1. NbCo2Ga on InP(001): ML-DFT-r2SCAN interfacial energy 0.97 J m⁻²
2. Pd3Sn/AlAs(001): ML-DFT-r2SCAN interfacial energy 0.54 J m⁻²
3. Pd2Ge on InAs(110): ML-DFT-r2SCAN interfacial energy 0.73 J m⁻²
4. Hf3Rh5/6H-SiC(000-1): ML-DFT-r2SCAN interfacial energy 1.54 J m⁻²
5. NbC/Si(110): ML-DFT-r2SCAN interfacial energy 0.70 J m⁻²
6. ZrIr2/CdSe(000-1): ML-DFT-r2SCAN interfacial energy 0.52 J m⁻²
7. Hf2Ni/Si(111): ML-DFT-r2SCAN interfacial energy -0.33 J m⁻²
8. Nb3Te/diamond(111): ML-DFT-r2SCAN interfacial energy 3.09 J m⁻²
9. ScCu/ZnTe(001): ML-DFT-r2SCAN interfacial energy -0.44 J m⁻²
10. CoGa3/CdS(10-10): ML-DFT-r2SCAN interfacial energy 0.66 J m⁻²
11. Ti3Pt5/AlN(10-10): ML-DFT-r2SCAN interfacial energy 2.05 J m⁻²
12. WB/CdTe(110): ML-DFT-r2SCAN interfacial energy 1.93 J m⁻²